Machine-learning estimates, not calculations

beta-gallium(III) oxide, Mn interstitial next to a F interstitial | ML-estimated HSE06 hybrid DFT (remark: shallow levels aren't counted) | (0/1-) charge transition level above the VBM 4.03 eV
fluorite-type nickel disilicide, migration of the Pt_Si–v_Si pair | surrogate r2SCAN meta-GGA | migration barrier 1.87 eV
4H-silicon carbide, Zn incorporated on the C sublattice next to Sn incorporated on the Si sublattice | surrogate HSE06 hybrid DFT (remark: shallow levels aren't counted) | (0/1-) charge transition level above the VBM 1.35 eV
ceria (CeO2) in Fm-3m, Ga on Ce's site next to Na on Ce's site | ML-predicted HSE06 hybrid DFT (remark: shallow levels aren't counted) | (1-/2-) charge transition level above the VBM 1.09 eV
boron nitride (BN) in F-43m, missing N atom next to Ag incorporated on the B sublattice | ML-estimated HSE06 hybrid DFT | binding energy of the complex ((Ag_B–v_N)²⁻ from Ag_B²⁻ + v_N⁰, energy cost of separating the pair) 4.07 eV
zinc-blende GaAs in F-43m, Re on Ga's site next to a vacancy of Ga | surrogate HSE06 hybrid DFT (remark: shallow levels aren't counted) | (2-/3-) charge transition level above the VBM 1.31 eV
bulk 2H-tungsten diselenide, Pᵢ diffusion, 1- charge state | ML-estimated HSE06 hybrid DFT | migration barrier 1.28 eV
Pt in Fm-3m, H migration by the interstitial mechanism, fcc | surrogate r2SCAN meta-GGA | migration barrier 0.7 eV
HfO2 in P21/c, Lu migration by the interstitial mechanism, monoclinic, charge +3 | ML-predicted r2SCAN meta-GGA | migration barrier 2.45 eV
zinc blende cadmium telluride in F-43m, C incorporated on the Te sublattice next to C incorporated on the Cd sublattice | surrogate HSE06 hybrid DFT | binding energy of the complex ((C_Cd–C_Te)²⁻ from C_Cd⁰ + C_Te²⁻, energy cost of separating the pair) 0.68 eV
silicon-I, S substitutional next to a B substitutional | ML-estimated HSE06 hybrid DFT | binding energy of the complex ((B_Si–S_Si)¹⁺ from B_Si¹⁻ + S_Si²⁺, energy cost of separating the pair) 0.8 eV
zinc-blende GaP in F-43m, Ni on Ga's site next to O on P's site | surrogate HSE06 hybrid DFT | binding energy of the complex ((Ni_Ga–O_P)⁰ from Ni_Ga¹⁻ + O_P¹⁺, energy cost of separating the pair) 0.98 eV
monoclinic zirconium dioxide in P2₁/c, Cu interstitial next to a missing O atom | ML-estimated HSE06 hybrid DFT | binding energy of the complex (neutral defects, energy cost of separating the pair) 1.61 eV
zinc blende gallium antimonide, Caᵢ diffusion, 2+ charge state | ML-predicted r2SCAN meta-GGA | migration barrier 1.27 eV
c-indium(III) oxide, Zn incorporated on the In sublattice next to Sc incorporated on the In sublattice | surrogate HSE06 hybrid DFT (remark: shallow levels aren't counted) | (1+/0) charge transition level above the VBM 0.72 eV
hexagonal germania, Mn interstitial next to In incorporated on the Ge sublattice | ML-HSE06 hybrid DFT (remark: shallow levels aren't counted) | (1+/0) charge transition level above the VBM 3.69 eV
α-aluminum oxide, Be interstitial next to Zn incorporated on the Al sublattice | ML-predicted HSE06 hybrid DFT (remark: shallow levels aren't counted) | (1+/1-) charge transition level above the VBM 6.37 eV
alpha-quartz silica, interstitial O next to I incorporated on the O sublattice | ML-estimated HSE06 hybrid DFT (remark: shallow levels aren't counted) | (2+/1+) charge transition level above the VBM 0.46 eV
β-silicon nitride in P6₃/m, Fe interstitial next to O incorporated on the N sublattice | ML-estimated HSE06 hybrid DFT | binding energy of the complex ((O_N–Feᵢ)¹⁻ from O_N¹⁻ + Feᵢ⁰, energy cost of separating the pair) 1.24 eV
zircon-type hafnium silicate, Ga incorporated on the Hf sublattice next to B incorporated on the Si sublattice | estimated HSE06 hybrid DFT | binding energy of the complex (neutral defects, energy cost of separating the pair) 1.17 eV
ordered Hf₀.₅Zr₀.₅O₂ in Pc, W incorporated on the Hf sublattice next to B incorporated on the Hf sublattice, modeled as an ordered alloy | ML-predicted HSE06 hybrid DFT | binding energy of the complex (neutral defects, energy cost of separating the pair) 2.89 eV
cubic zinc sulphide, N interstitial next to Zr incorporated on the Zn sublattice | ML-estimated HSE06 hybrid DFT (remark: shallow levels aren't counted) | (2+/1+) charge transition level above the VBM 0.2 eV
diamond-cubic germanium, S substitutional next to a Mo substitutional | estimated HSE06 hybrid DFT (remark: shallow levels aren't counted) | (2+/1+) charge transition level above the VBM 0.38 eV
Si2N2O in Cmc21, W migration by the interstitial mechanism, orthorhombic, charge +1 | estimated r2SCAN meta-GGA | migration barrier 0.85 eV